Machine-learning estimates for possibly hypothetical materials (not first-principles results).

Crystal; Space group; Case; Theory; Work function φ [eV]
YGaC3; Pmmm; (001) surface; ML-r²SCAN; 3.64